Values estimated by a neural network for materials that may not exist (not first-principles results)

formula  symmetry  method  estimated band gap E_g [eV]
LaMg2Bi3  Pmc2_1, orthorhombic  ML-hybrid DFT (HSE06)  0.00